Approximate values from a learned model for materials that may not exist (not first-principles results)

Calculations on Fe5PdPt6 (Cmmm) with ML-DFT-r2SCAN yield an unscreened plasma frequency of 5.66 eV.
Calculations on Si-terminated La2SiO5(010) (X1 oxyorthosilicate structure) with an Ir(001) overlayer with ML-r2SCAN+rVV10 with HSE06 band edges yield a barrier height ΦBn of 2.91 eV.
With ML-HSE06 + SOC, we obtain for the junction between AlP and AlAs0.75P0.25, pseudomorphic on Al0.6875Ga0.3125As(001) (remark: this method failed a lab check) a hole barrier from AlP into AlAs0.75P0.25 of -0.25 eV.
Calculations on MnCu6Sb2 (P4/mmm) with ML-r2SCAN+rVV10 yield a shear modulus of 27.5 GPa.
Calculations on Rb2CoSe2 (Ibam) with ML-r2SCAN+rVV10 (remark: without LO-TO splitting) yield a highest-frequency Γ mode without LO–TO splitting of 233 1/cm.
With ML-r2SCAN+rVV10 with HSE06 band edges, we obtain for the monoclinic BaBiO3(010)/tetragonal KInTe2(110) heterojunction, fit 2 a hole barrier from BaBiO3 into KInTe2 of -0.15 eV.
Calculations on Pb3Co/a-ZrO2 with ML-DFT-r2SCAN (remark: a learned potential made the glass; this method failed a lab check) yield an EWF of 4.18 eV.
With ML-DFT-r2SCAN, we obtain for Sr2ZnSiS4 (P-1) an optical dielectric constant of 5.20.